Neural-network predictions for possibly hypothetical materials:

ML-r²SCAN+rVV10 run on non-crystalline (ZrO2)0.68(TiO2)0.12(SiO2)0.12(ZnO)0.08 (remark: a learned potential made the glass) finished: Young's modulus E = 126 GPa
ML-r²SCAN on a learned potential's paths run on gadolinium hafnate (Gd2Hf2O7) [Fd-3m], V_O migration, ion charge: -2, path: the easiest finished: migration energy = 0.63 eV
ML-r²SCAN+rVV10 with HSE06 band edges run on Ag(001) on BeO(10−10) (wurtzite structure) finished: electron Schottky barrier = 5.08 eV
ML-r²SCAN run on Ru(HSeO3)2·H2O [P-1] finished: enthalpy of formation = -0.88 eV per atom